formula	space group	functional	width of the widest forbidden frequency range between phonon bands [cm⁻¹]
RbSr2PH2	Cmcm	ML-r2SCAN	259
Dy3Zr6In3Sb8	P-1	ML-r2SCAN+rVV10	1
SrYAgSe3	Pnma	ML-r2SCAN+rVV10	0
LaCl	Pm-3m	ML-r2SCAN	9
SrGe(BO3)2	R-3	ML-r2SCAN+U	242
AlNbO4	Pnc2	ML-r2SCAN	0
FeZrSbO6	P-31c	ML-r2SCAN+U	24
Sr2GdRuO6	P21/c	ML-r2SCAN	100
KLuCdTe3	Cmcm	ML-r2SCAN+rVV10	0
Er2O2La	P-3m1	ML-r2SCAN	95
Tl2Ti3OF12	R-3m	ML-r2SCAN	55
Pr2Ru2O5S2	I4/mmm	ML-r2SCAN	20
CsTl6SnBr6Cl5	Fd-3	ML-r2SCAN+rVV10	34
KLiGa2GeO6	P2_1/c	ML-r2SCAN	107
Ni9SbAs2	P4/mmm	ML-r2SCAN+rVV10	2
K3AlMo2P2Se9O5	R3m	ML-r2SCAN+U	431
BaHgCd2Se4	I-42m	ML-r2SCAN+rVV10	9
Rb4Tl2Bi3Se3Br13	Pnma	ML-r2SCAN+rVV10	17
BF3	Cmcm	ML-r2SCAN	189
Y5Bi4Te	I4/m	ML-r2SCAN+rVV10	7
Sr14CaTi2CdPd2O24	C2/m	ML-r2SCAN	13
NbSbF10	P-1	ML-r2SCAN+rVV10	125
Sc2CoVO6	C2/m	ML-r2SCAN+U	0
Ca2Sc3S6	C2/m	ML-r2SCAN	0
CaBiCuOTe2	P2_1/m	ML-r2SCAN	107
K2Na(NH2)3	P4_2/m	ML-r2SCAN	1877
LaGd6Th3Bi3O21	P-1	ML-r2SCAN	7
Ba2ZrSiO6	Fm-3m	ML-r2SCAN	73
Zr5H9Br2NaO6	P-1	ML-r2SCAN+rVV10	1048
Rb2WS4	Pnma	ML-r2SCAN+rVV10	284
La5Sc4Ag4Te6	R-3m	ML-r2SCAN+rVV10	9
Li4Y3BiS8	R-3m	ML-r2SCAN	0